In place of calculations or measurements, all entries below give a machine-learned model's estimate of what the named method would yield. Some random noise has been added.

According to ML-r2SCAN, the work of separation (relaxed, with the impurity staying on whichever surface gives the lower energy) for Rh (111) on corundum-structured Al₂O₃ (0001) with an amount of B equivalent to 0.38 ML trapped beneath the film (remark: not checked against measurements) equals 2.7 J m⁻².
ML-r2SCAN+rVV10 | the K (110)-on-Hf-terminated HfB₂ (0001) interface carrying 1.4e15 Si atoms per square centimetre (remark: this method has passed no lab check, and failed one on pairs that react) | separation energy per unit area (after relaxation, impurity kept on the side that minimizes the energy) | 1.0 J m⁻²
In ML-r2SCAN+rVV10, the relaxed separation energy per unit area associated with Au (001) on Ru-terminated RuSi (111) with 11.1 S atoms per square nanometre between them (remark: this method has passed no lab check, and failed one on pairs that react) is 0.8 J m⁻².
This section concerns Rh (111) in contact with baddeleyite-structured ZrO₂ (1̄11) across an interface containing 0.60 ML of S (remark: not checked against measurements), whose relaxed separation work (lower of the values for leaving the impurity on the film or on the substrate) in ML-r2SCAN is 0.06 J m⁻².
Turning to Cu (111) on corundum-structured Al₂O₃ (112̄0) with Mn at an areal density of 3.7 nm^-2 between them (remark: this method failed a lab check: a work of adhesion's change between two substrates), the ML-r2SCAN+rVV10 relaxed work of separation amounts to 1.2 J m⁻².
According to ML-r2SCAN, the relaxed work of adhesion for the RuAl (110)/TiC (001) boundary decorated with S at an areal density of 13.4 nm^-2 (remark: not checked against measurements) equals about 1.7 J m⁻².
With ML-r2SCAN, the film-substrate work of separation (including relaxation, with the impurity remaining on the surface where it is more stable) for the TiN (001)/WB (112) stack with a sheet density of 5.2e14 Si atoms per cm² between the layers (remark: not checked against measurements) is 0.32 J m⁻².
Going by ML-r2SCAN+rVV10, the relaxed film-substrate work of separation for Co (0001) on MgGa₂O₄ (001) with Mn impurities at 7.9e14 cm⁻² between them (remark: this method failed a lab check: a work of adhesion's change between two substrates) should be 1.61 J m⁻².
ML-r2SCAN | the Cu (111)-on-B-terminated MgB₂ (101̄4) interface carrying a sheet density of 3.9e14 Cl atoms per cm² (remark: not checked against measurements) | relaxed separation work | 1.1 J m⁻²
For the Sn (100)/VC (110) stack with H at 7.6 atoms per nm² between the layers (remark: this method has passed no lab check, and failed one on pairs that react), the ML-r2SCAN+rVV10 work of separation after relaxation is about 1.0 J m⁻².
For the relaxed work of separation of W (110) on MoSi₂ (101) with Cr at 0.95 monolayer coverage between them (remark: this method has passed no lab check, and failed one on pairs that react), ML-r2SCAN+rVV10 yields about 5.0 J m⁻².
ML-r2SCAN puts the film-substrate work of separation (including relaxation, with the impurity remaining on the surface where it is more stable) for Os (0001) on RuSi (110) with 11.9 C atoms per square nanometre where the two meet (remark: not checked against measurements) at 2.9 J m⁻².
